Machine-learning estimates, not calculations

## Ir2Si(100) grown on ZrPtGe(100)
surrogate r²SCAN+rVV10 results
W_sep: 5.88 J m⁻²

## ZnSnF6(01-12) grown on CaPdF6(01-12)
surrogate r²SCAN+rVV10 results
W_sep: 0.88 J m⁻²

## Pm-3m ZrRu(110) on I4/mcm Zr2Si(001)
surrogate r²SCAN+rVV10 results
W_sep: 3.64 J m⁻²

## P-6m2 TaN(10-11) on Pnnm NiSb2(010)
surrogate r²SCAN+rVV10 results
W_sep: 2.65 J m⁻²

## Hf3Te2(001) grown on SiS2(110)
surrogate r²SCAN+rVV10 results
remark: this method failed a lab check: work of separation
W_sep: 0.2 J m⁻²

## TaO2(100) grown on TiGa3(001)
surrogate r²SCAN+rVV10 results
W_sep: 1.8 J m⁻²

## ScB2(0001) grown on TaSi2(0001)
surrogate r²SCAN+rVV10 results
W_sep: 4.97 J m⁻²

## Mg2Ge(110) grown on hexagonal MoTe2(0001)
surrogate r²SCAN+rVV10 results
W_sep: 0.42 J m⁻²

## Sn(100)/SiO2(001) (α-cristobalite type)
surrogate r²SCAN+rVV10 results
remark: this method failed a lab check: a work of adhesion's change between two substrates
W_sep: 1.15 J m⁻²

## MgCu2(100) grown on V5Si3(100)
surrogate r²SCAN+rVV10 results
W_sep: 3.44 J m⁻²

## Pm-3m Cu3Au(110) on F-43m AlSb(110)
surrogate r²SCAN+rVV10 results
remark: this method failed a lab check: work of separation
W_sep: 1.62 J m⁻²

## Sb2Te(0001) grown on WC(10-11)
surrogate r²SCAN+rVV10 results
W_sep: 1.69 J m⁻²

## YRh2(110) grown on rhombohedral LaAlO3(10-14)
surrogate r²SCAN+rVV10 results
remark: this method failed a lab check: work of separation
W_sep: 1.88 J m⁻²

## LuRh2(110) grown on YNi2(110)
surrogate r²SCAN+rVV10 results
W_sep: 4.84 J m⁻²

## Ba3SnO(111) grown on α-W(110)
surrogate r²SCAN+rVV10 results
W_sep: 2.25 J m⁻²

## YGe(001) grown on Ta(110)
surrogate r²SCAN+rVV10 results
W_sep: 2.93 J m⁻²

## F-43m LiAlGe(110) on P4/nmm LaCuOSe(102)
surrogate r²SCAN+rVV10 results
W_sep: 1.01 J m⁻²

## SrMg2Sb2(10-11) grown on CaBr2(100)
surrogate r²SCAN+rVV10 results
W_sep: 0.33 J m⁻²

## WP2(111) grown on TiRu(111)
surrogate r²SCAN+rVV10 results
W_sep: 4.05 J m⁻²

## Ni3N(0001) grown on Sc5Ge3(0001)
surrogate r²SCAN+rVV10 results
W_sep: 3.94 J m⁻²

## hexagonal NbN(10-10) grown on KNdTe2(0001)
surrogate r²SCAN+rVV10 results
remark: this method failed a lab check: work of separation
W_sep: 0.43 J m⁻²

## Pd7Se4(100) grown on TmMg(100)
surrogate r²SCAN+rVV10 results
W_sep: 4.01 J m⁻²

## CoPt(001) grown on NbP(103)
surrogate r²SCAN+rVV10 results
W_sep: 4.05 J m⁻²

## FeAl6(001) grown on AlInAs2(100) [zincblende (110)]
surrogate r²SCAN+rVV10 results
remark: this method failed a lab check: work of separation
W_sep: 1.28 J m⁻²

## TaSi2(10-10) grown on Ta2N(0001)
surrogate r²SCAN+rVV10 results
W_sep: 4.47 J m⁻²

## Mo2N(100) grown on Au2O3(110)
surrogate r²SCAN+rVV10 results
remark: this method failed a lab check: work of separation
W_sep: 4.7 J m⁻²

## PdSe2(001) grown on AlAs(100)
surrogate r²SCAN+rVV10 results
W_sep: 0.63 J m⁻²

## Pa-3 PdAs2(110) on Fm-3m SrF2(110)
surrogate r²SCAN+rVV10 results
remark: this method failed a lab check: work of separation
W_sep: 0.4 J m⁻²

## P-3m1 CaMg2As2(0001) on Cmcm NaAlF4(010)
surrogate r²SCAN+rVV10 results
W_sep: 0.56 J m⁻²

## C2/m TaAs2(10-1) on Im-3m Li(111)
surrogate r²SCAN+rVV10 results
W_sep: 2.08 J m⁻²

## TaMoN(001) grown on ZrN(100)
surrogate r²SCAN+rVV10 results
W_sep: 1.56 J m⁻²

## VP(10-10) grown on TmOI(001)
surrogate r²SCAN+rVV10 results
remark: this method failed a lab check: work of separation
W_sep: 0.24 J m⁻²